Pt-Au-Zn compound PtAuZn<sub>6</sub> [P-1] by ML-r²SCAN → optical dielectric constant (imaginary part, 633 nm) 19
CaSb<sub>2</sub>Te<sub>2</sub>Pd<sub>2</sub> [P4<sub>2</sub>/mnm] by ML-r²SCAN → optical dielectric constant (imaginary part, 633 nm) 15
La-Co-Ir-Pd compound La<sub>6</sub>CoIr<sub>2</sub>Pd [I-42m] by ML-r²SCAN → optical dielectric constant (imaginary part, 633 nm) 18
La-Ag-Sn compound La<sub>5</sub>Ag<sub>4</sub>Sn [P4/mmm] by ML-r²SCAN → optical dielectric constant (imaginary part, 633 nm) 14
Co3S4 [Ama2] by ML-r²SCAN → optical dielectric constant (imaginary part, 633 nm) 17
Sc-Ir-Au compound Sc<sub>2</sub>IrAu [P4/mmm] by ML-r²SCAN → optical dielectric constant (imaginary part, 633 nm) 9
Y-Zn-Cu-Pt compound Y<sub>2</sub>Zn<sub>2</sub>Cu<sub>2</sub>Pt [P3m1] by ML-r²SCAN → optical dielectric constant (imaginary part, 633 nm) 11
ytterbium nickel boride Yb<sub>3</sub>Ni<sub>13</sub>B<sub>2</sub> [P6/mmm] by ML-r²SCAN → optical dielectric constant (imaginary part, 633 nm) 22
zirconium ruthenium silicide Zr<sub>4</sub>RuSi<sub>4</sub> [C2/m] by ML-r²SCAN → optical dielectric constant (imaginary part, 633 nm) 20
Y-Rh-Bi compound Y<sub>4</sub>Rh<sub>3</sub>Bi [R-3m] by ML-r²SCAN → optical dielectric constant (imaginary part, 633 nm) 11
Mg-Rh-Zn-Pt compound MgRh<sub>4</sub>Zn<sub>2</sub>Pt [P4/mmm] by ML-r²SCAN → optical dielectric constant (imaginary part, 633 nm) 24
Y-Rh-Zn compound Y<sub>3</sub>Rh<sub>8</sub>Zn [R3m] by ML-r²SCAN → optical dielectric constant (imaginary part, 633 nm) 27
Rb2Au5Ga5 [Amm2] by ML-r²SCAN → optical dielectric constant (imaginary part, 633 nm) 24
Ti<sub>4</sub>GeC<sub>2</sub>Bi [P-6m2] by ML-r²SCAN → optical dielectric constant (imaginary part, 633 nm) 17
ordered Fe<sub>3</sub>CoRu<sub>3</sub>Se<sub>0.25</sub>S<sub>0.75</sub> [Im-3m] by ML-r²SCAN → optical dielectric constant (imaginary part, 633 nm) 30
Zn-Pd-Bi compound ZnPdBi<sub>2</sub> [P4/nmm] by ML-r²SCAN+rVV10 → optical dielectric constant (imaginary part, 633 nm) 22
Y-Sc-Al-Rh compound Y<sub>9</sub>Sc<sub>7</sub>Al<sub>2</sub>Rh<sub>18</sub> [P4/mmm] by ML-r²SCAN → optical dielectric constant (imaginary part, 633 nm) 11
TiAlGa [C2/m] by ML-r²SCAN → optical dielectric constant (imaginary part, 633 nm) 23
Nb-Rh-Zn compound NbRhZn<sub>2</sub> [Fmm2] by ML-r²SCAN → optical dielectric constant (imaginary part, 633 nm) 27
Mo-Ni-In compound MoNiIn [Imm2] by ML-r²SCAN → optical dielectric constant (imaginary part, 633 nm) 27
Zr-Hf-Ga compound Zr<sub>2</sub>HfGa [Fm-3m] by ML-r²SCAN → optical dielectric constant (imaginary part, 633 nm) 21
Sc-Ni-Pt compound ScNiPt [Imma] by ML-r²SCAN → optical dielectric constant (imaginary part, 633 nm) 27
La-Ni-Hf-Rh compound La<sub>2</sub>Ni<sub>3</sub>HfRh<sub>4</sub> [P6/mmm] by ML-r²SCAN → optical dielectric constant (imaginary part, 633 nm) 28
ordered Hf<sub>5</sub>Cd<sub>1.5</sub>Hg<sub>1.5</sub> [P3<sub>1</sub>21] by ML-r²SCAN → optical dielectric constant (imaginary part, 633 nm) 23
Heusler AlTiCu<sub>2</sub> by ML-r²SCAN → optical dielectric constant (imaginary part, 633 nm) 12
Zr-Fe-Pt compound Zr<sub>4</sub>FePt [I422] by ML-r²SCAN → optical dielectric constant (imaginary part, 633 nm) 21
Sr-Zn-Pd compound SrZn<sub>3</sub>Pd [P2<sub>1</sub>] by ML-r²SCAN → optical dielectric constant (imaginary part, 633 nm) 15
yttrium palladium germanide Y<sub>3</sub>Pd<sub>2</sub>Ge<sub>4</sub> [C2/m] by ML-r²SCAN → optical dielectric constant (imaginary part, 633 nm) 16
LaGa9Fe6Cu12Pd12 [I4/mmm] by ML-r²SCAN → optical dielectric constant (imaginary part, 633 nm) 17
Sr<sub>2</sub>BaSiO [P4/mmm] by ML-r²SCAN+rVV10 → optical dielectric constant (imaginary part, 633 nm) 9
Mg3In2Sb2 [C2/m] by ML-r²SCAN → optical dielectric constant (imaginary part, 633 nm) 26
YPd3B [Pm-3m] by ML-r²SCAN → optical dielectric constant (imaginary part, 633 nm) 14